* 1L-PtS2 in contact with Ti(11-20): ML-r²SCAN+rVV10 with HSE06 band edges (remark: this method failed a lab check) electron barrier 2.01 eV
* 1L-SnS2 in contact with CoSi2(111): ML-r²SCAN+rVV10 with HSE06 band edges (remark: this method failed a lab check) electron barrier 0.15 eV
* 1L-Bi2Te3 in contact with TiTe2: ML-r²SCAN+rVV10 with HSE06 band edges (remark: this method failed a lab check) electron barrier -0.08 eV
* 1L-WSe2 in contact with NiAl(110): ML-r²SCAN+rVV10 with HSE06 band edges (remark: this method failed a lab check) electron barrier 0.75 eV
* 1L-WSe2 in contact with TaN(110): ML-r²SCAN+rVV10 with HSE06 band edges (remark: this method failed a lab check) electron barrier 0.54 eV
* 1L-PtSe2 in contact with Ru(0001): ML-r²SCAN+rVV10 with HSE06 band edges (remark: this method failed a lab check) electron barrier 1.13 eV
* 1L-GeSe in contact with CoSi2(110): ML-r²SCAN+rVV10 with HSE06 band edges (remark: this method failed a lab check) electron barrier 1.11 eV
* monolayer MoSi2N4 on Sn(101): ML-r²SCAN+rVV10 with HSE06 band edges (remark: this method failed a lab check) electron barrier 0.44 eV
* 1L-ZrNCl in contact with Nb(110): ML-r²SCAN+rVV10 with HSE06 band edges (remark: this method failed a lab check) electron barrier -0.15 eV
* 1L-MoSe2 in contact with TiSe2: ML-r²SCAN+rVV10 with HSE06 band edges (remark: this method failed a lab check) electron barrier 1.54 eV
* monolayer BiOBr on IrTe2: ML-r²SCAN+rVV10 with HSE06 band edges (remark: this method failed a lab check) electron barrier 0.17 eV
* 1L-GaS in contact with Tl(10-10): ML-r²SCAN+rVV10 with HSE06 band edges (remark: this method failed a lab check) electron barrier 0.36 eV
* 1L-PdSe2 in contact with Sn(100): ML-r²SCAN+rVV10 with HSE06 band edges (remark: this method failed a lab check) electron barrier 0.69 eV
* 1L-HfSe2 in contact with Ta(110): ML-r²SCAN+rVV10 with HSE06 band edges (remark: this method failed a lab check) electron barrier 0.30 eV
* 1L-GaS in contact with As(0001): ML-r²SCAN+rVV10 with HSE06 band edges (remark: this method failed a lab check) electron barrier 0.76 eV
* 1L-MoS2 in contact with Bi(01-12): ML-r²SCAN+rVV10 with HSE06 band edges (remark: this method failed a lab check) electron barrier 0.35 eV
* 1L-PtS2 in contact with Au(110): ML-r²SCAN+rVV10 with HSE06 band edges (remark: this method failed a lab check) electron barrier 0.84 eV
* 1L-ZrSe3 in contact with NbC(100): ML-r²SCAN+rVV10 with HSE06 band edges (remark: this method failed a lab check) electron barrier 0.39 eV
* monolayer SnSe on TiTe2: ML-r²SCAN+rVV10 with HSE06 band edges (remark: this method failed a lab check) electron barrier 1.42 eV
* monolayer α-In2Se3 (tetrahedral In down) on Co(0001): ML-r²SCAN+rVV10 with HSE06 band edges (remark: this method failed a lab check) electron barrier 0.14 eV
* 1L-GeS in contact with TaN(100): ML-r²SCAN+rVV10 with HSE06 band edges (remark: this method failed a lab check) electron barrier 0.79 eV
* 1L-MoSSe (S side down) in contact with Pb(100): ML-r²SCAN+rVV10 with HSE06 band edges (remark: this method failed a lab check) electron barrier 0.27 eV
* 1L-MoTe2 in contact with Al(110): ML-r²SCAN+rVV10 with HSE06 band edges (remark: this method failed a lab check) electron barrier 0.45 eV
* 1L-SnS in contact with Mg(0001): ML-r²SCAN+rVV10 with HSE06 band edges (remark: this method failed a lab check) electron barrier 0.65 eV
* monolayer ZrS3 on Ag(111): ML-r²SCAN+rVV10 with HSE06 band edges (remark: this method failed a lab check) electron barrier 0.04 eV
* 1L-MoSe2 in contact with PtTe: ML-r²SCAN+rVV10 with HSE06 band edges (remark: this method failed a lab check) electron barrier 1.01 eV
* 1L-Bi2Te3 in contact with Hf(10-10): ML-r²SCAN+rVV10 with HSE06 band edges (remark: this method failed a lab check) electron barrier -0.55 eV
* 1L-WSSe (Se side down) in contact with Al(111): ML-r²SCAN+rVV10 with HSE06 band edges (remark: this method failed a lab check) electron barrier 0.87 eV
* monolayer HfSe2 on ZrSiS: ML-r²SCAN+rVV10 with HSE06 band edges (remark: this method failed a lab check) electron barrier 0.28 eV
* monolayer ZrS3 on ZrSiSe: ML-r²SCAN+rVV10 with HSE06 band edges (remark: this method failed a lab check) electron barrier 0.29 eV
* 1L-Bi2Te3 in contact with Sn(101): ML-r²SCAN+rVV10 with HSE06 band edges (remark: this method failed a lab check) electron barrier -0.65 eV
* 1L-MoSi2N4 in contact with Nb2CS2: ML-r²SCAN+rVV10 with HSE06 band edges (remark: this method failed a lab check) electron barrier 1.90 eV